The numbers that follow are not calculations or measurements: all are machine-learned estimates of what the specified method would give. Some random noise has been added.

This section concerns a Sr–F defect pair (Sr<sub>Al</sub>–F<sub>O</sub>) in θ-Al<sub>2</sub>O<sub>3</sub> (C2/m), whose pair binding energy for neutral pair from neutral constituents (positive means attraction) in ML-DFT-HSE06 is 6.37 eV.
If ML-DFT-r2SCAN is used for Nb(110)/A-type sesquioxide-structured La2O3(0001) with 3.2 atoms of H per square nanometre between film and substrate (remark: not checked against measurements), the resulting work of separation after relaxation is 1.17 J/m^2.
With the ML-DFT-HSE06 functional, the pair binding energy for neutral defects (energy cost of separating the pair) for Au on Sr's site next to interstitial Zr in tetragonal SrTiO3 (I4/mcm) works out to 5.9 eV.
Estimated segregation energy (negative when the best interface site is more stable than a site inside the semiconductor) for substitutional Te on the Ge site at the boundary between Ge(001) and a film of HfGe2 (remark: an idealized interface) (ML-DFT-r2SCAN): about -3.0 eV.
